According to ML-DFT-r2SCAN, Rh5La2Si3 (Cmc2_1) has an intraband plasma frequency of 2.10 eV.

At the ML-DFT-r2SCAN level, TaCrFe4 (P-3m1) shows an intraband plasma frequency of 2.66 eV.

According to ML-DFT-r2SCAN, Mo4Cu5O12 (P3m1) has an intraband plasma frequency of 0.93 eV.

According to ML-DFT-r2SCAN, ScMoP2Pt3Rh (Cm) has an intraband plasma frequency of 2.58 eV.

At the ML-DFT-r2SCAN level, GaZn11Zr (C2/m) shows an intraband plasma frequency of 4.99 eV.

According to ML-DFT-r2SCAN, Au5Cu3Co5Al10Se2 (P2_1/m) has an intraband plasma frequency of 3.19 eV.

At the ML-DFT-r2SCAN level, Mn7Co7Si4Ir14C7 (F-43m) shows an intraband plasma frequency of 1.80 eV.

At the ML-DFT-r2SCAN level, CoRhAg2 (P4/mmm) shows an intraband plasma frequency of 5.74 eV.

According to ML-DFT-r2SCAN, Al2LaSc3 (P-3m1) has an intraband plasma frequency of 2.53 eV.

According to ML-DFT-r2SCAN, PtMoTiZr (F-43m) has an intraband plasma frequency of 3.17 eV.

According to ML-DFT-r2SCAN, Rh3ZrY4 (I4/mcm) has an intraband plasma frequency of 2.32 eV.

According to ML-DFT-r2SCAN, GaTi3N (P4/mbm) has a ħω_p (r²SCAN) of 2.42 eV.

At the ML-DFT-r2SCAN level, Ti2Ag (I4/mmm) shows an intraband plasma frequency of 3.67 eV.

At the ML-DFT-r2SCAN level, Pd5Ge3O (P6_3/mcm) shows an intraband plasma frequency of 3.53 eV.

At the ML-DFT-r2SCAN level, Bi2Na3TeO8 (C2) shows an intraband plasma frequency of 1.10 eV.

At the ML-DFT-r2SCAN level, LuScBe6Sb2Pb2C4 (I4/mmm) shows a ħω_p (r²SCAN) of 3.42 eV.